compound & method & remark & work of interfacial separation per unit area [J/m²] \\
\hline
Zn (0001)/W-ended WC (0001) (tungsten carbide structure) interface & ML-r2SCAN+rVV10 & this method failed a lab check & 3.11 \\
Pd(001) on B-ended ZrB2(0001) (aluminium diboride structure) & ML-r2SCAN+rVV10 & this method failed a lab check & 4.92 \\
Ni (111)/LaGaO3 (010) (orthorhombic perovskite structure) interface & ML-r2SCAN+rVV10 & this method failed a lab check & 2.28 \\
Sr(001) on B-ended TaB2(0001) (aluminium diboride structure) & ML-r2SCAN+rVV10 & this method failed a lab check & 2.55 \\
Cu (111)/BeO (11−20) (wurtzite structure) interface & ML-r2SCAN+rVV10 & this method failed a lab check & 0.64 \\
CuPd (110)/CoSi (110) (FeSi structure) interface & ML-r2SCAN+rVV10 & this method failed a lab check & 3.44 \\
Ir(111) on VB(111) (CrB structure) & ML-r2SCAN+rVV10 & this method failed a lab check & 5.33 \\
CuZn (110)/SnO2 (101) (rutile structure) interface & ML-r2SCAN+rVV10 & this method failed a lab check & 1.71 \\
CoAl(110) on ZrO2(101) (tetragonal zirconia structure) & ML-r2SCAN+rVV10 & this method failed a lab check & 1.35 \\
Ca (001)/Sr-ended SrHfO3 (010) (orthorhombic perovskite structure) interface & ML-r2SCAN+rVV10 & this method failed a lab check & 0.96 \\
Sn (100)/LaInO3 (010) (orthorhombic perovskite structure) interface & ML-r2SCAN+rVV10 & this method failed a lab check & 1.63 \\
Rh (111)/Ta2C (0001) (anti-CdI2 structure) interface & ML-r2SCAN+rVV10 & this method failed a lab check & 6.32 \\
NiAl(110) on Ga2O3(11−20) (corundum structure) & ML-r2SCAN+rVV10 & this method failed a lab check & 1.66 \\
Cd(0001) on LiGaO2(010) (β-NaFeO2 structure) & ML-r2SCAN+rVV10 & this method failed a lab check & 0.75 \\
La (111)/ZnF2 (110) (rutile structure) interface & ML-r2SCAN+rVV10 & this method failed a lab check & 2.00 \\
Zn (0001)/TaSi2 (0001) (C40 structure) interface & ML-r2SCAN+rVV10 & this method failed a lab check & 2.34 \\
Sb (0001)/YSi (111) (CrB structure) interface & ML-r2SCAN+rVV10 & this method failed a lab check & 0.92 \\
Ca(111) on Al2O3(100) (β-gallia structure) & ML-r2SCAN+rVV10 & this method failed a lab check & 0.55 \\
CuZn (110)/TiO2 (110) (rutile structure) interface & ML-r2SCAN+rVV10 & this method failed a lab check & 1.07 \\
Mo(110) on Si3N4(10−10) (β-silicon nitride structure) & ML-r2SCAN+rVV10 & this method failed a lab check & 3.38 \\
Rh(001) on MoB2(10−14) (rhombohedral MoB2 structure) & ML-r2SCAN+rVV10 & this method failed a lab check & 4.72 \\
Co(0001) on Li3PO4(010) (lithiophosphate structure) & ML-r2SCAN+rVV10 & this method failed a lab check & 0.67 \\
Zn (0001)/Si2N2O (010) (sinoite structure) interface & ML-r2SCAN+rVV10 & this method failed a lab check & 1.14 \\
Re (0001)/CaTiO3 (001) (orthorhombic perovskite structure) interface & ML-r2SCAN+rVV10 & this method failed a lab check & 1.49 \\
Fe (110)/Ti2N (101) (anti-rutile structure) interface & ML-r2SCAN+rVV10 & this method failed a lab check & 3.45 \\
Ag (001)/Ga2O3 (01−12) (corundum structure) interface & ML-r2SCAN+rVV10 & this method failed a lab check & 1.08 \\
K (110)/ZnTiO3 (10−14) (ilmenite structure) interface & ML-r2SCAN+rVV10 & this method failed a lab check & 0.84 \\
Au (111)/SrO-ended SrTiO3 (001) (cubic perovskite structure) interface & ML-r2SCAN+rVV10 & this method failed a lab check & 0.77 \\
W (110)/Ti-ended PbTiO3 (100) (tetragonal perovskite structure) interface & ML-r2SCAN+rVV10 & this method failed a lab check & 2.28 \\
In (101)/La2SiO5 (−101) (X1 oxyorthosilicate structure) interface & ML-r2SCAN+rVV10 & this method failed a lab check & 0.61 \\
CoAl(110) on KCl(001) (rock salt structure) & ML-r2SCAN+rVV10 & this method failed a lab check & 0.30 \\
Al3Sc (111)/YF3 (010) (β-YF3 structure) interface & ML-r2SCAN+rVV10 & this method failed a lab check & 0.41 \\